Within ML-DFT-r2SCAN, tetragonal Mn₆Ge₂N (P4/mmm) is found to have an unscreened plasma frequency of 3.0 eV.

tetragonal LaZn₂PN₄ (I-42m) was studied in ML-r²SCAN+rVV10 (remark: without LO-TO splitting), where its maximum zone-center phonon frequency (no LO-TO splitting) equals 883 cm^-1.